Approximate values: calculated results with some random noise added.

[approximate HSE06 hybrid DFT] The trap depth E_c − E_t (+1/0) for Mg on Sc's site next to a vacancy of Sc in cubic Sc2O3 (Ia-3) (remark: Mg_Sc–v_Sc(+1) can rearrange into a lower defect; the host may rearrange around Mg_Sc–v_Sc(+1)) is about 4.71 eV.
Turning to a hafnium-site vacancy (VHf) in zircon-type hafnium orthosilicate, the approximate HSE06 hybrid DFT metastable trap depth E_c − E_t (−2/−3) amounts to about 4.4 eV.
This section concerns tantalum dioxide (100) deposited on magnesium oxide (100) (remark: this method failed a lab check: a barrier's change between two metals on one substrate), whose φ_Bp in approximate r²SCAN+rVV10 with HSE06 band edges is about 3.31 eV.
With exchange and correlation described by approximate HSE06 hybrid DFT, the trap depth E_c − E_t (0/−1) for the complex formed by a silicon-site vacancy and a gallium-for-silicon substitution (VSi–GaSi) in 4H-silicon carbide (P6_3mc, hexagonal) (remark: Ga_Si–v_Si(0) can rearrange into a lower defect; Ga_Si–v_Si(-1) can rearrange into a lower defect; Ga_Si–v_Si can rearrange into a lower defect) is about 2.13 eV.
Within the approximate r²SCAN+rVV10 with HSE06 band edges approximation, the E_v(film) - E_v(substrate) for R-3m NaTmS2(0001) on Immm Sr2PdO3(001) (remark: 4f levels left out) takes the value about -0.7 eV.
For a system consisting of interstitial zinc diffusion in wurtzite beryllia (P6_3mc, hexagonal, doubly positive), the approximate r2SCAN meta-GGA energy barrier for migration within the (0 0 1) plane is 0.77 eV.
At the approximate HSE06 hybrid DFT level, the energy barrier for migration within the (0 0 1) plane for K migration by the interstitial mechanism in GaN (P63mc, wurtzite, charge +1) is 0.40 eV.
We consider the complex formed by a gallium interstitial and a phosphorus-for-nitrogen substitution (Ga_i–P_N) in wurtzite gallium(III) nitride, for which the approximate r2SCAN meta-GGA E_bind ((P_N–Ga_i)⁺¹ formed from P_N⁰ + Ga_i⁺¹, positive if bound) is 0.4 eV.
Result for BN on ZrSSe, approximate r²SCAN+rVV10 with HSE06 band edges level, E_c(top layer) - E_c(bottom layer): about 4.01 eV.
For a system consisting of sulfur on a lattice site (SGe) in diamond-cubic germanium (Fd-3m, cubic), the approximate HSE06 hybrid DFT trap level E_t − E_v (+2/+1) is about 0.26 eV.
As for B substituting for Ge or Si at the interface of Ge grown on Si0.25Ge0.75(001) (impurity sheet density 1.59×10¹⁴ cm⁻²) (remark: the alloy is an ordered stand-in), the dopant energy at the interface relative to that in bulk Si0.25Ge0.75 with approximate r2SCAN meta-GGA comes out at about -0.09 eV.
According to approximate r²SCAN+rVV10 with HSE06 band edges, the E_v(bottom layer) - E_v(top layer) for Cu2WS4 on InSe (remark: this method failed a lab check: barrier for holes) equals about -0.11 eV.
